Estimates, from a fitted model

For each compound: ML-estimated volume per atom [Å³]; ML-estimated shear modulus G [GPa]; ML-estimated modulus of compression [gigapascals]
V₉SeBrNF₅, 13.46 46 93
P4/n AlCuH₄FO₄, 8.59 37 60
SrTeHf₂O₉, 13.16 65 141
P2₁/c DyH₂SO₅F, 10.90 26 61
Fe₀.₂₁Co₀.₇₉Si, 11.16 110 210
FInO5Se2, 14.73 18 30.3
Ba6As2SO8F8, 17.14 22 53
CaV2P2S10, 22.1 16 29.8
Ti₆H₄BN₂OCl₃, 11.97 50 75
HoPb₆W₆, 21.2 59 115
Gd4F2Br3, 24.8 21 38.2
Eu₂PdS₃Cl, 22.4 23 54
Ge0.75Si0.25P2, 18.67 37 50
Nd₃GeI₃, 34.8 17 32.6
RbCo₃As₃O₁₀F₄, 13.63 29 54
Pd3Tl2S2, 19.61 21 68